At the ML-r²SCAN+rVV10 with HSE06 band edges level, monolayer WSi2N4 on NbN(100) (remark: this method failed a lab check) shows an n-type Schottky barrier of 0.07 eV.
According to ML-r²SCAN, quasi-harmonic to first order, Ni3Na2F4 (P-3m1) has a direction-averaged linear expansion coefficient α_L(300 K) computed with the r2SCAN functional of 25.7 ×10⁻⁶ K⁻¹.